Surrogate-model predictions

{"compound": "niobium phosphide (103) (I41md) grown on AuZn(110) (Pm-3m)", "method": "ML-r2SCAN+rVV10", "work of separation per unit area [J/m²]": 1.85}
{"compound": "PrCd(100) (Pm-3m) grown on Zr5Si3(10-10) (P63/mcm)", "method": "ML-r2SCAN+rVV10", "work of separation per unit area [J/m²]": 2.6}
{"compound": "tantalum(110) (Im-3m) grown on Ti3InN(100) (Pm-3m)", "method": "ML-r2SCAN+rVV10", "work of separation per unit area [J/m²]": 4.01}
{"compound": "hafnium digermanide (021) (Cmcm) grown on aluminum arsenide (110) (F-43m)", "method": "ML-r2SCAN+rVV10", "remark": "this method failed a lab check: work of separation", "work of separation per unit area [J/m²]": 0.91}
{"compound": "YCu5(11-21) (P6/mmm) grown on phosphorus(010) (Cmce)", "method": "ML-r2SCAN+rVV10", "remark": "this method failed a lab check: work of separation", "work of separation per unit area [J/m²]": 1.63}
{"compound": "niobium phosphide (001) (I41md) grown on ZrIr3(111) (Pm-3m)", "method": "ML-r2SCAN+rVV10", "work of separation per unit area [J/m²]": 4.91}
{"compound": "Fm-3m KCl(100) on Pnma PbCl2(100)", "method": "ML-r2SCAN+rVV10", "work of separation per unit area [J/m²]": 0.19}
{"compound": "Pm-3m HfRu(111) on Cmcm TlI(001)", "method": "ML-r2SCAN+rVV10", "remark": "this method failed a lab check: work of separation", "work of separation per unit area [J/m²]": 1.57}
{"compound": "Cmc21 Rb2S3(100) on R-3m CaCN2(01-12)", "method": "ML-r2SCAN+rVV10", "work of separation per unit area [J/m²]": 0.45}
{"compound": "dititanium oxide (01-11) (P-3m1) grown on iron(110) (Im-3m)", "method": "ML-r2SCAN+rVV10", "work of separation per unit area [J/m²]": 4.16}
{"compound": "Nb3Se4(11-20) (P63/m) grown on lead sulfide (111) (Fm-3m)", "method": "ML-r2SCAN+rVV10", "remark": "this method failed a lab check: work of separation", "work of separation per unit area [J/m²]": 0.41}
{"compound": "Immm Ti3B4(001) on Fm-3m CoSi2(110)", "method": "ML-r2SCAN+rVV10", "work of separation per unit area [J/m²]": 3.7}
{"compound": "barium carbonate (101) (Pnma) grown on lanthanum stannate (100) (Fd-3m)", "method": "ML-r2SCAN+rVV10", "work of separation per unit area [J/m²]": 1.16}
{"compound": "Nb3B2(100) (P4/mbm) grown on Ti3B4(001) (Immm)", "method": "ML-r2SCAN+rVV10", "work of separation per unit area [J/m²]": 4.02}
{"compound": "titanium nitride (100) (Fm-3m) grown on ruthenium diselenide (100) (Pa-3)", "method": "ML-r2SCAN+rVV10", "remark": "this method failed a lab check: work of separation", "work of separation per unit area [J/m²]": 1.29}
{"compound": "Fm-3m Al(110) on P21/c Ca3WO6(10-1)", "method": "ML-r2SCAN+rVV10", "remark": "this method failed a lab check: work of separation", "work of separation per unit area [J/m²]": 1.62}